Compound	Space group	Method	Maximum thin-film energy harvesting figure of merit [GPa]
Ga₄Mg₃O₉	Cmm2	ML-DFT (r2SCAN)	2.1